Surrogate-model predictions

formula & symmetry & case & method & remark & result \\
\hline
wurtzite GaN & - & complex of a Cu_Ga substitution and an extra, interstitial Li atom & ML-predicted HSE06 & shallow levels aren't counted & charge transition level (0/-1) below the conduction band minimum 2.14 eV \\
cubic GaAs & - & single Ti atom replacing Ga adjacent to a single K atom replacing Ga & estimated HSE06 & - & pair binding energy (K_Ga(-1) + Ti_Ga(+1) → K_Ga–Ti_Ga(0)) 0.57 eV \\
zinc-blende CdTe & F-43m & interstitial Cr as a nearest neighbour of Mg at a site normally held by Cd & ML-HSE06 & shallow levels aren't counted & transition level above valence band (+2/+1) 0.36 eV \\
hexagonal La2O3 & P-3m1 & interstitial C beside Hf in place of one La atom & ML-predicted HSE06 & shallow levels aren't counted & +5/+3 level relative to the VBM 2.74 eV \\
beta-Ga2O3 & C2/m & La occupying one Ga site immediately neighbouring B on the Ga sublattice & estimated HSE06 & - & pair binding energy at total charge 0 0.55 eV \\
rutile GeO2 & P42/mnm & Ta on Ge's site next to interstitial K & surrogate HSE06 & - & binding energy in the neutral charge state -0.24 eV \\
zinc-blende ZnSe & - & Ti_Zn-Y_Zn complex & surrogate HSE06 & - & neutral-state association energy 0.16 eV \\
monoclinic ZrO2 & P21/c & O on the Zr site next to a Sn atom occupying a Zr site & ML-estimated HSE06 & shallow levels aren't counted & (-2/-4) level measured from the valence band maximum 4.11 eV \\
hafnon, HfSiO4 & - & Mo atom at an interstitial site with charge +3 & surrogate HSE06 & - & migration barrier 1.13 eV \\
α-quartz SiO2 & - & B_Si-Nb_Si pair & ML-HSE06 & - & pair binding energy (B_Si(0) + Nb_Si(+1) → B_Si–Nb_Si(+1)) 0.43 eV \\
CaF2 & Fm-3m & interstitial S atoms with charge -2, fluorite-type & ML-HSE06 & - & migration barrier 1.58 eV \\
InGaZnO4 & P2/m & complex of a S atom occupying an O site and a Sn atom occupying an In site, an ordered alloy & ML-estimated HSE06 & - & stabilization energy of the pair in S_O(+2) + Sn_In(+1) → S_O–Sn_In(+3) -0.92 eV \\
AlN & P63mc & P migration by the interstitial mechanism, wurtzite, charge +3 & surrogate r2SCAN & - & activation energy for migration 1.48 eV \\
Cu2O & Pn-3m & interstitial C immediately neighbouring a single Sb atom replacing Cu & estimated HSE06 & - & association energy for Sb_Cu(+2) + C_i(0) → Sb_Cu–C_i(+2) 0.5 eV \\
CuAu-I ordered InGaAs2 & P-4m2 & substitutional gallium on the arsenic sublattice next to a W_In substitution, an ordered alloy & ML-HSE06 & - & Fermi-level-dependent binding energy at the conduction band's bottom 1.51 eV \\
monoclinic HfO2 & P21/c & C on O's site next to interstitial vanadium (V, which isn't a vacancy) & ML-predicted DFT-HSE06 & shallow levels aren't counted & (3+/+) transition level above the valence band 2.26 eV \\